# Predictions of a model fitted to DFT for materials that may not exist (not calculations)

1. CuAu(101)/Li₂SiO₃(100) (lithium metasilicate structure): ML-r²SCAN+rVV10 with HSE06 band edges n-type Schottky barrier height 3.85 eV
2. NiAl(110)/GeO₂(100) (rutile structure): ML-r²SCAN+rVV10 with HSE06 band edges n-type Schottky barrier height 0.01 eV
3. Cr(110) on LaInO3(010) (orthorhombic perovskite structure): ML-r²SCAN+rVV10 with HSE06 band edges n-type Schottky barrier height 1.00 eV
4. Pt(001)/Ta₃N₅(011) (pseudobrookite structure): ML-r²SCAN+rVV10 with HSE06 band edges n-type Schottky barrier height 0.59 eV
5. Co(0001) on LaGaO3(010) (orthorhombic perovskite structure): ML-r²SCAN+rVV10 with HSE06 band edges n-type Schottky barrier height 2.69 eV
6. Pt(111) on SiO2(001) (α-cristobalite structure): ML-r²SCAN+rVV10 with HSE06 band edges n-type Schottky barrier height 4.06 eV
7. Pd(111)/Y₂SiO₅(001) (X2 oxyorthosilicate structure): ML-r²SCAN+rVV10 with HSE06 band edges n-type Schottky barrier height 4.02 eV
8. Cr(110)/MgWO₄(1̄11) (wolframite structure): ML-r²SCAN+rVV10 with HSE06 band edges n-type Schottky barrier height 0.73 eV
9. Au(001)/Y₂Si₂O₇(110) (thortveitite structure): ML-r²SCAN+rVV10 with HSE06 band edges n-type Schottky barrier height 3.23 eV
10. Pd(001)/WO₃(001) (monoclinic tungsten trioxide structure): ML-r²SCAN+rVV10 with HSE06 band edges n-type Schottky barrier height 0.33 eV
11. Pb(111) on Si2N2O(110) (sinoite structure): ML-r²SCAN+rVV10 with HSE06 band edges n-type Schottky barrier height 4.23 eV
12. Sn(100) on Ti-ended CaTiO3(010) (orthorhombic perovskite structure): ML-r²SCAN+rVV10 with HSE06 band edges n-type Schottky barrier height 0.35 eV
13. Pd(111)/ZnF₂(100) (rutile structure): ML-r²SCAN+rVV10 with HSE06 band edges n-type Schottky barrier height 1.93 eV
14. Bi(0001)/MgGa₂O₄(001) (spinel structure): ML-r²SCAN+rVV10 with HSE06 band edges n-type Schottky barrier height 1.64 eV
15. CuAu(101)/MgF₂(110) (rutile structure): ML-r²SCAN+rVV10 with HSE06 band edges n-type Schottky barrier height 3.19 eV
16. Ni(111) on Y2O3(110) (bixbyite structure): ML-r²SCAN+rVV10 with HSE06 band edges n-type Schottky barrier height 2.45 eV
17. Pb(111) on In2O3(01−12) (corundum structure): ML-r²SCAN+rVV10 with HSE06 band edges n-type Schottky barrier height -0.23 eV
18. Pd(111)/SrHfO₃(001) (orthorhombic perovskite structure): ML-r²SCAN+rVV10 with HSE06 band edges n-type Schottky barrier height 2.73 eV
19. Pd(001)/HfO₂(1̄11) (baddeleyite structure): ML-r²SCAN+rVV10 with HSE06 band edges n-type Schottky barrier height 2.56 eV
20. CuPd(110)/YVO₄(100) (zircon structure): ML-r²SCAN+rVV10 with HSE06 band edges n-type Schottky barrier height 0.57 eV
21. Tl(0001)/YAlO₃(100) (orthorhombic perovskite structure): ML-r²SCAN+rVV10 with HSE06 band edges n-type Schottky barrier height 2.99 eV
22. Ag(111) on MgF2(110) (rutile structure): ML-r²SCAN+rVV10 with HSE06 band edges n-type Schottky barrier height 2.78 eV
23. La(111)/Ta₃N₅(110) (pseudobrookite structure): ML-r²SCAN+rVV10 with HSE06 band edges n-type Schottky barrier height 0.26 eV
24. K(110)/BaO(110) (rock salt structure): ML-r²SCAN+rVV10 with HSE06 band edges n-type Schottky barrier height 0.15 eV
25. CuZn(110) on SrF2(111) (fluorite structure): ML-r²SCAN+rVV10 with HSE06 band edges n-type Schottky barrier height 3.59 eV
26. Ni(001) on Ga2O3(01−12) (corundum structure): ML-r²SCAN+rVV10 with HSE06 band edges n-type Schottky barrier height 1.41 eV
27. Tl(0001)/LiTaO₃(101̄0) (lithium niobate structure): ML-r²SCAN+rVV10 with HSE06 band edges n-type Schottky barrier height 1.06 eV
28. V(110)/LaPO₄(001) (monazite structure): ML-r²SCAN+rVV10 with HSE06 band edges n-type Schottky barrier height 2.57 eV
29. Al3Sc(111) on PbF2(110) (fluorite structure): ML-r²SCAN+rVV10 with HSE06 band edges n-type Schottky barrier height 1.91 eV
30. Fe(110)/LaInO₃(010) (orthorhombic perovskite structure): ML-r²SCAN+rVV10 with HSE06 band edges n-type Schottky barrier height 1.44 eV
31. Al(001)/AlF₃(011̄2) (rhombohedral trifluoride structure): ML-r²SCAN+rVV10 with HSE06 band edges n-type Schottky barrier height 1.79 eV
32. Ta(110)/CaMoO₄(001) (scheelite structure): ML-r²SCAN+rVV10 with HSE06 band edges n-type Schottky barrier height 0.58 eV